According to ML-r2SCAN on a learned potential's paths, Si vacancy (V_Si) diffusion in LaSi₅ (P6/mmm) (path: the easiest) has a diffusion barrier of 0.40 eV.
At the ML-HSE06 on a learned potential's paths level, Ni vacancy (V_Ni) diffusion in Ni₃W₂O₉ (C2/c) (ion charge: 2, path: the easiest) shows a diffusion barrier of 1.48 eV.
At the ML-r2SCAN+U on a learned potential's paths level, Ni migration by the vacancy mechanism in Ni5(TeO3)4Cl2 (C2/c) (charge: 2, path: the easiest) shows a diffusion barrier of 1.44 eV.
According to ML-r2SCAN on a learned potential's paths, N vacancy (v_N) diffusion in Hf₁₀V₃Si₂₁N₂₈ (Fm3̄m) (path: the easiest) has a diffusion barrier of 2.42 eV.
At the ML-r2SCAN on a learned potential's paths level, Hg vacancy (V_Hg) diffusion in Hg₁₆P₃W₂₁ (P1̄) (path: the easiest) shows a diffusion barrier of 0.61 eV.
At the ML-HSE06 on a learned potential's paths level, Na vacancy (V_Na) diffusion in Na₂Pb₂O₃ (C2/m) (ion charge: 2, path: the easiest) shows a diffusion barrier of 0.54 eV.
According to ML-HSE06 on a learned potential's paths, O vacancy (V_O) diffusion in Y₂O₃ (Ia3̄) (ion charge: -2, path: the easiest) has a diffusion barrier of 0.97 eV.
According to ML-r2SCAN on a learned potential's paths, Zn migration by the vacancy mechanism in Zn4SeS3 (P-43m) (charge: 2, path: the easiest) has a diffusion barrier of 1.12 eV.
At the ML-r2SCAN on a learned potential's paths level, Mg vacancy (V_Mg) diffusion in MgGa₂HfO₆ (R3) (ion charge: 2, path: the easiest) shows a diffusion barrier of 2.60 eV.
According to ML-r2SCAN on a learned potential's paths, Si vacancy (V_Si) diffusion in PdSi₂ (Cmcm) (path: the easiest) has a diffusion barrier of 0.46 eV.
At the ML-r2SCAN on a learned potential's paths level, O vacancy (V_O) diffusion in SrTa₇O₉ (P3̄) (path: the easiest) shows a diffusion barrier of 2.22 eV.
According to ML-r2SCAN on a learned potential's paths, migration of the Na interstitial in Na₂SO₃ (P2₁/c) (ion charge: 1, path: the easiest) has a diffusion barrier of 0.23 eV.